Approximate values from a learned model for materials that may not exist:

ML-DFT-HSE06 gives monoclinic phosphorus mononitride in #12 an estimated band gap of 2.0 eV. ML-DFT-HSE06 predicts that monoclinic C5H4CuN2O4 in #14 has an estimated band gap of 3.8 eV. ML-DFT-HSE06 gives tetragonal FeCo2Se12 in #82 an estimated band gap of 0.0 eV. ML-G0W0 with spin-orbit coupling predicts that orthorhombic K3TbSi3O8(OH)2 in #62 (remark: 4f levels left out) has an estimated band gap of 8.0 eV. ML-DFT-HSE06 gives monoclinic NaKCrO4 in #11 an estimated band gap of 4.6 eV. ML-DFT-HSE06 predicts that SrPr2Sc2O7 in I4/mmm (remark: 4f levels left out) has an estimated band gap of 5.0 eV. ML-DFT-HSE06 predicts that tetragonal Yb6Al12SO30 in #119 has an estimated band gap of 4.0 eV. ML-DFT-HSE06 predicts that triclinic ordered Zn3.5Cd3.5IrO16 in #1 has an estimated band gap of 1.6 eV. ML-DFT-HSE06 gives rhombohedral Ce2HfSnN5 in #146 an estimated band gap of 1.1 eV. ML-DFT-HSE06 gives Sr5AlCuSiS11 in F-43m an estimated band gap of 1.2 eV. ML-GW (G0W0 from r2SCAN) predicts that Li3Ti2SiI12 in F-43m has an estimated band gap of 1.4 eV. ML-DFT-HSE06 gives triclinic ThPa3V5Zr3O28 in #1 an estimated band gap of 4.4 eV. ML-DFT-HSE06 predicts that Sc4GaC2As in P-6m2 has an estimated band gap of 0.0 eV. ML-DFT-HSE06 gives triclinic C26H18N6O12 in #2 an estimated band gap of 2.9 eV. ML-evGW0 predicts that Tl2CS in I-42d has an estimated band gap of 0.6 eV. ML-DFT-HSE06 predicts that TlAgCdF4 in Imma has an estimated band gap of 3.8 eV.